Machine-learning estimates for materials that may not exist (not calculations).

Task: estimate the ML-r²SCAN result for monoclinic B2 Na2 O7 U1 in C2/c.
Answer: hole effective mass 5 m0

Q: What does ML-r²SCAN give for tetragonal Au1 Bi2 in I4/mmm?
A: The estimated Eg is 0.0 eV.

Task: estimate the ML-r²SCAN result for a PtZn contact on ZnO(10-10).
Answer: interfacial energy per unit area (γ_int) 1.3 J/m^2

Task: estimate the ML-HSE result for monoclinic Al1 Fr1 S2 in C2/c.
Answer: estimated Eg 4.4 eV

Q: What does ML-r2SCAN+rVV10 give for Ca-terminated CaSnO3(010) covered by W(110) (remark: this method failed a lab check)?
A: The W_sep is 1.4 J/m^2.

Task: estimate the ML model of a learned potential result for non-crystalline silicon aluminum oxide (Si0.63Al0.37O1.815).
Answer: density ρ 2.4 g/cm³

Task: estimate the ML-r²SCAN result for Si0.59Ta0.32Al0.09O1.73N0.26 glass (remark: a learned potential made the glass).
Answer: form. energy -2.6 eV/atom

Q: What does ML-r²SCAN give for tetragonal Pt2 Si2 Y1(102) in P4/nmm?
A: The surface energy is 1.4 J/m^2.

Q: What does ML-r2SCAN, quasi-harmonic to first order give for cubic Ni3 Pd1 in Pm-3m?
A: The r2SCAN-calculated average linear thermal expansivity at room temperature is 12 ×10⁻⁶ K⁻¹.

Task: estimate the ML-r2SCAN with HSE06 band edges result for MoN on 6H-SiC(0001) (remark: this method failed a lab check).
Answer: Schottky barrier to the conduction band 1.1 eV

Task: estimate the ML-HSE result for orthorhombic F6 Ni1 Sr2(110) in Pbca (from the bulk band edges).
Answer: ionisation energy 7.8 eV

Task: estimate the ML-r2SCAN+rVV10 with HSE06 band edges result for the GeS(100) (Pnma)/In4Sn3O12(01-1) (P-1) interface.
Answer: valence band lineup (GeS measured from In4Sn3O12) 2.9 eV

Task: estimate the ML-r²SCAN result for a TiCu2Al contact on 4H-SiC(0001).
Answer: interfacial energy per unit area (γ_int) 2.0 J/m^2

Task: estimate the ML-r2SCAN+rVV10 result for TiW(110) (Fd-3m) [bcc (110)] deposited on BN(0001) (P6_3/mmc) (remark: this method failed a lab check).
Answer: W_sep 0.6 J/m^2

Q: What does ML-r2SCAN+rVV10 give for rhombohedral Bi2 K1 Te4 in R-3m?
A: The intraband plasma frequency is 2.6 eV.

Task: estimate the ML-HSE result for the (001) surface of SrSnO3 in Pnma (from the bulk band edges).
Answer: ionisation energy 7.4 eV